Surrogate-model predictions

According to ML-predicted r2SCAN+rVV10, P4/mmm TiAlN2(001) [rock salt (100)] on a Fm-3m CaO(100) substrate (remark: this method failed a lab check: work of separation) has a W_sep of 1.25 J m⁻².
According to ML-predicted r2SCAN+rVV10, Pm-3m ZrRu(111) on R-3m GaGeTe(0001) (remark: this method failed a lab check: work of separation) has a W_sep of 1.94 J m⁻².
At the ML-predicted r2SCAN+rVV10 level, Pnma LaScO3(001) on an Ibam SiS2(010) substrate shows a W_sep of 0.33 J m⁻².
At the ML-predicted r2SCAN+rVV10 level, I4/mmm In(110) on an I4_1/amd ThSiO4(110) substrate (remark: this method failed a lab check: work of separation) shows a W_sep of 0.58 J m⁻².
According to ML-predicted r2SCAN+rVV10, Pna2_1 ZnGeN2(010) on a F-43m GaP(100) substrate has a W_sep of 1.94 J m⁻².
At the ML-predicted r2SCAN+rVV10 level, P213 PdGa(111) on P63/mmc YSF(0001) (remark: this method failed a lab check: work of separation) shows a W_sep of 0.64 J m⁻².
According to ML-predicted r2SCAN+rVV10, Cmcm NiB(010) on an I-42d AgAlTe2(101) substrate (remark: this method failed a lab check: work of separation) has a W_sep of 1.14 J m⁻².
At the ML-predicted r2SCAN+rVV10 level, P4/mmm MnPt(001) on Pm-3m LaSn3(110) shows a W_sep of 2.59 J m⁻².
At the ML-predicted r2SCAN+rVV10 level, Pm-3m Ni3Ge(110) on an I4/mmm In(001) substrate shows a W_sep of 3.09 J m⁻².
According to ML-predicted r2SCAN+rVV10, I4/mcm TiSb2(112) on a P-62m Pt2Ge(11-21) substrate has a W_sep of 2.32 J m⁻².
According to ML-predicted r2SCAN+rVV10, Pm-3m SrTiO3(100) on a Pnnm FeP2(101) substrate has a W_sep of 1.9 J m⁻².
At the ML-predicted r2SCAN+rVV10 level, Ima2 Sr2In2O5(100) on a Pa-3 PtAs2(100) substrate shows a W_sep of 1.87 J m⁻².
According to ML-predicted r2SCAN+rVV10, Cmcm Hf3AlN(010) on an Im-3m W(100) substrate has a W_sep of 5.12 J m⁻².
According to ML-predicted r2SCAN+rVV10, the NiSi2(111)–Tl(0001) interface (remark: this method has passed no lab check, and failed one on pairs that react) has a W_sep of 1.23 J m⁻².
At the ML-predicted r2SCAN+rVV10 level, Immm V3B4(001) on a Pm-3m ZrRu(100) substrate shows a W_sep of 5.24 J m⁻².
At the ML-predicted r2SCAN+rVV10 level, P6_3/mmc Zr2InN(10-10) on a P6_422 TaSi2(10-10) substrate shows a W_sep of 2.77 J m⁻².
According to ML-predicted r2SCAN+rVV10, P4/mcc NbTe4(100) on a P-4m2 InGaSb2(100) [zincblende (110)] substrate (remark: this method failed a lab check: work of separation) has a W_sep of 0.44 J m⁻².
At the ML-predicted r2SCAN+rVV10 level, I4/mmm Tb2O2Te(103) on an I4/mmm Bi2O2Te(103) substrate shows a W_sep of 1.29 J m⁻².
According to ML-predicted r2SCAN+rVV10, Pmmn RuB2(001) on I4/mcm Mo5Si3(110) has a W_sep of 4.84 J m⁻².
At the ML-predicted r2SCAN+rVV10 level, Fm-3m ZrN(100) on a P4_2/mnm ZnF2(101) substrate (remark: this method failed a lab check: work of separation) shows a W_sep of 1.73 J m⁻².
According to ML-predicted r2SCAN+rVV10, Pnma Nb2C(100) on P-4m2 AlInAs2(001) [zincblende (100)] (remark: this method failed a lab check: work of separation) has a W_sep of 2.59 J m⁻².
According to ML-predicted r2SCAN+rVV10, I4/mcm Zr2Si(211) on P6/mmm YGa2(0001) has a W_sep of 2.68 J m⁻².
At the ML-predicted r2SCAN+rVV10 level, Fm-3m Co2FeAl(110) on Pbca PdSe2(001) (remark: this method failed a lab check: work of separation) shows a W_sep of 1.84 J m⁻².
According to ML-predicted r2SCAN+rVV10, Fd-3m SrPd2(111) on a P6_3/mmc Zr3Al3C5(0001) substrate has a W_sep of 2.43 J m⁻².
At the ML-predicted r2SCAN+rVV10 level, P6/mmm HfB2(10-11) on a Pm-3m TiRu(111) substrate shows a W_sep of 4.15 J m⁻².
At the ML-predicted r2SCAN+rVV10 level, P-6m2 WC(11-20) on a P4/mmm PdHg(110) substrate shows a W_sep of 2.64 J m⁻².
According to ML-predicted r2SCAN+rVV10, P4/mmm MnPd(110) on a Fm-3m LaH2(110) substrate has a W_sep of 1.91 J m⁻².
At the ML-predicted r2SCAN+rVV10 level, P-31m BaSb2O6(11-20) on a P4_2/mnm ZnF2(101) substrate shows a W_sep of 1.15 J m⁻².
At the ML-predicted r2SCAN+rVV10 level, Cmce CoGe2(110) on a P6_3/mmc Ti3AlC2(0001) substrate shows a W_sep of 4.59 J m⁻².
According to ML-predicted r2SCAN+rVV10, Pm-3m Sc3InN(110) on a R-3c LaCuO3(11-20) substrate has a W_sep of 5.36 J m⁻².
According to ML-predicted r2SCAN+rVV10, Pm-3m VIr3(100) on I4/mmm VNi3(112) has a W_sep of 5.67 J m⁻².
At the ML-predicted r2SCAN+rVV10 level, Fm-3m LuS(100) on a Fm-3m CeO2(110) substrate (remark: this method failed a lab check: work of separation) shows a W_sep of 2.8 J m⁻².